Estimated by a model fitted to DFT

Compound & Symmetry & System & Theory & Remark & Result \\
\hline
hexagonal GaN & - & antimony in place of one gallium atom next to a Be_i interstitial & estimated HSE06 & - & neutral complex dissociation energy -0.16 eV \\
C-type Y2O3 & - & I on O's site next to S on O's site & ML-HSE06 & shallow levels aren't counted & ε(+1/-1) above the valence band maximum 4.82 eV \\
germanium & - & Sb on interstitial sites in the +1 charge state & estimated r2SCAN & - & long-range migration barrier 1.05 eV \\
zinc-blende CdTe & F-43m & complex of a single H interstitial and a single La atom replacing Cd at nearest-neighbour separation & estimated HSE06 & shallow levels aren't counted & thermodynamic +2/0 level above the valence band 0.94 eV \\
silicon & - & interstitial beryllium next to a Cr_i interstitial & ML-estimated HSE06 & shallow levels aren't counted & energy of the +2/+1 transition below the conduction band bottom 1.13 eV \\
NiSi & - & Zn_Si bound to a nearest-neighbour Si vacancy, orthorhombic & ML-predicted r2SCAN & - & hopping barrier for long-range diffusion 1.72 eV \\
monoclinic HfO2 & P21/c & nearest-neighbor pair of a N_i interstitial and an As_O substitution & surrogate HSE06 & - & Fermi-level-dependent binding energy at mid-gap 1.12 eV \\
cubic scandia & Ia$\bar{3}$ & pair made of interstitial vanadium and interstitial H & estimated HSE06 & - & binding energy (positive if they attract) (H_i(-1) + vanadium_i(+2) → H_i–vanadium_i(+1)) 1.41 eV \\
wurtzite AlN & - & Ag on the Al sublattice as a nearest neighbour of C occupying one N site & estimated HSE06 & - & energy released by the reaction Ag_Al(+1) + C_N(+1) → Ag_Al–C_N(+2) 3.52 eV \\
AlAs & - & As-site Si with an adjacent As vacancy carrying total charge -2, zinc-blende & ML-HSE06 & - & long-range migration barrier 2.71 eV \\
zinc-blende GaSb & - & Zn_Ga-Li_i pair & ML-HSE06 & - & binding energy at E_F = the conduction band's bottom 0.32 eV \\
Al2O3 & - & vacancy-mediated Mn_Al (V_Al partner) with charge -3, θ-phase & ML-estimated HSE06 & - & kinetic barrier to long-range diffusion 2.6 eV \\